Output of a DFT surrogate for materials that may not exist (not simulated directly)

When trigonal scandium indium tungsten oxide (ScInW₂O₈) in P3̄m1 is calculated with ML-r²SCAN+U, the static permittivity is 17.8.

We ran ML-r²SCAN and HSE06 on monoclinic CaHfGeO₅ in C2/c and found that its static permittivity is 21.3.